Q: What does ML-r²SCAN+rVV10 with HSE06 band edges give for Fm-3m CsF(100) on R-3c LaAlO3(10-14)?
A: The valence-band offset (CsF minus LaAlO3) is -1.9 eV.

Task: estimate the ML-r²SCAN+U result for K3Hf3Ti3O14 in C2 (remark: without LO-TO splitting).
Answer: maximum zone-center phonon frequency (no LO-TO splitting) 847 cm-1

Q: What does ML-r²SCAN+rVV10 give for Pnma SnS(100) on P21/c Ca3WO6(10-1) (remark: this method failed a lab check)?
A: The ideal work of separation (W_sep) is 0.6 J m⁻².

Task: estimate the ML-r²SCAN result for the (112) facet of Bi3Mn3Ca2S6Cl7 in #115.
Answer: ionization potential (IP) 5.5 eV

Q: What does ML-r²SCAN+rVV10 give for InSe(0001) (P-6m2) with a PbClF(001) overlayer (remark: this method failed a lab check)?
A: The ideal work of separation (W_sep) is 0.2 J m⁻².

Q: What does ML-r²SCAN give for the (001) surface of Sc2SiO5 in C2/c?
A: The specific surface energy is 1.3 J m⁻².

Q: What does ML-r²SCAN give for In3Pd2MgSr2 in #8?
A: The predicted band gap Eg is 0.0 eV.

Task: estimate the ML-r²SCAN+rVV10 result for ScNa2CaTe4 in #10.
Answer: E_form -1.3 eV atom⁻¹

Task: estimate the ML-r²SCAN result for the neutral Se vacancy (V_{Se}) in SrSi4Se9 in #150 (Se-rich conditions).
Answer: E_f 1.8 eV

Q: What does an ML model of a dielectric-dependent hybrid with spin–orbit coupling give for the β-Ga2O3/β-Al1.25In0.5Ga0.25O3 heterojunction, pseudomorphic on β-Al0.75Ga1.25O3(−201) (remark: this method failed a lab check)?
A: The conduction-band offset (β-Al1.25In0.5Ga0.25O3 minus β-Ga2O3) is 0.6 eV.

Q: What does ML-r²SCAN give for GdMg6FeNiIr2 in C2?
A: The G-modulus is 39 GPa.

Q: What does ML-HSE give for K8Zn9TeAs6P2 in P1?
A: The predicted band gap Eg is 1.5 eV.

Task: estimate the ML-r²SCAN with HSE06 band edges result for the InAs(100)–Ta2AlC interface (remark: this method failed a lab check).
Answer: electron injection barrier -0.5 eV

Q: What does ML-HSE give for Be3Sc3YC6 in #12?
A: The predicted band gap Eg is 0.0 eV.

Task: estimate the ML-r²SCAN+rVV10 with HSE06 band edges result for YOF(0001) covered by InSb(110).
Answer: valence-band offset (InSb minus YOF) 3.3 eV

Q: What does ML-r²SCAN+rVV10 give for CuSn7Te8 in R3m?
A: The bulk modulus is 41 GPa.